crystal	space group	functional	direct absorption onset at α = 1 μm⁻¹ [eV]
LuCaF5	C2/c	ML-r²SCAN shifted to the HSE06 gap	9.53
K4TeO5	I4/m	ML-r²SCAN shifted to the HSE06 gap	4.30
K2TiI2Br4	C2/m	ML-r²SCAN+rVV10 shifted to the HSE06 gap	2.29
ScNiCsF6	P312	ML-r²SCAN shifted to the HSE06 gap	6.93
Ba2Mn2OS2F2	I4/mmm	ML-r²SCAN shifted to the HSE06 gap	3.73
NaBi2H2C4N3O6	P-1	ML-r²SCAN+rVV10 shifted to the HSE06 gap	4.12
Y4La2SbAsO14	P1	ML-r²SCAN shifted to the HSE06 gap	5.01
Sc2SeSBr2	Pmm2	ML-r²SCAN+rVV10 shifted to the HSE06 gap	2.95
Ba2Na3CaHg3Sb3	F-43m	ML-r²SCAN+rVV10 shifted to the HSE06 gap	1.25
CdTl2Ca2Na4Br4Cl8	C2	ML-r²SCAN+rVV10 shifted to the HSE06 gap	4.91
MgNaRbO2	C2/c	ML-r²SCAN shifted to the HSE06 gap	4.39
Li35H30BrFTe4O4	P1	ML-r²SCAN+rVV10 shifted to the HSE06 gap	2.09
LaVInSe3	Cmcm	ML-r²SCAN+rVV10 shifted to the HSE06 gap	1.85
KCsSb	P1	ML-r²SCAN shifted to the HSE06 gap	1.12
Fe3NiSb2O9	P63mc	ML-r²SCAN+U shifted to the HSE06 gap	1.87
GdBiF6	R-3m	ML-r²SCAN shifted to the HSE06 gap	6.83